Estimated by a model fitted to DFT

## beta-gallia (space group No. 12), W–K complex ($\mathrm{W_{Ga}}$–$\mathrm{K_{i}}$)
ML-predicted DFT-HSE06 results
binding energy (positive if they attract) (W_Ga(+1) + K_i(+1) → W_Ga–K_i(+2)): -0.34 eV

## zinc telluride (space group No. 216), As–Fe complex ($\mathrm{As_{Te}}$–$\mathrm{Fe_{Zn}}$)
estimated DFT-HSE06 results
remark: shallow levels aren't counted
transition level above valence band (+1/0): 0.1 eV